Estimates from a network trained on simulations (not first-principles results)

Sr25.9Si16.1Ta2.7O36.5N18.8 glass | ML-r2SCAN (remark: a learned potential made the glass) | energy of formation (E_form): -2.5 eV/atom